ML estimates for known or invented materials (not simulated directly)

## monoclinic MgV$_2$O$_6$(001) contacted by fcc Ag(110)
ML-r²SCAN+rVV10 with HSE06 band edges results
remark: this method failed a lab check
electron barrier height: 0.6 eV

## Cs2ReOCl5 (I4mm), (103) surface
ML-DFT-r2SCAN results
surface energy per unit area: 0.1 J m⁻²

## monolayer SnO on As(01-12)
ML-r²SCAN+rVV10 results
work per unit area to rigidly separate the interface: 0.3 J m⁻²

## Al0.0625Ga0.9375As0.0625Sb0.9375/ZnS0.1875Te0.8125 on InAs(001)
ML-HSE06+SOC results
remark: this method failed a lab check
band offset CBM(second layer) − CBM(first layer): 0.3 eV

## TiGa$_3$–6H-SiC(0001) interface
ML-DFT-r2SCAN results
interfacial energy: 1.5 J m⁻²

## rhombohedral Ba$_2$AlRuO$_6$ (R-3m)
ML-DFT-r2SCAN results
CBM effective mass: 4 m0

## cubic TaMo$_3$ (Fm-3m)
ML-r²SCAN+rVV10 results
K$_0$: 264 GPa

## YbAlH3 (Pm-3m), (110) surface
ML-RPBE results
E$_{ads}$(H) from RPBE: -0.3 eV

## Y7Np16O45(BO3) (P31m)
ML-DFT-r2SCAN results
shear modulus: 68 GPa

## C14H8Br2F2O2 (P21/c), O and Br on each other's sites, charge: 0
ML-DFT-r2SCAN results
defect formation energy E$_{form}$ of a closely spaced antisite pair: 1.3 eV

## trigonal ordered Ge$_{0.5}$Si$_{0.5}$O$_2$ (P3$_1$21), carbon substitutional on oxygen
ML-DFT-HSE06 results
remark: further charges may be stable
donor level (+1/0) above E$_v$: 2.7 eV

## junction between SrTiO$_3$ and CaHfO$_3$ (substrate: BaHf$_{0.75}$Ti$_{0.25}$O$_3$(001))
an ML model of a dielectric-dependent hybrid+SOC results
remark: this method failed a lab check
band offset CBM(second layer) − CBM(first layer): 2.5 eV